Estimates for ideal, clean interfaces

estimated r2SCAN+rVV10 gives Ta (100)/SrNb$_{4}$O$_{6}$ (001) a work of separation of 2.22 J/m².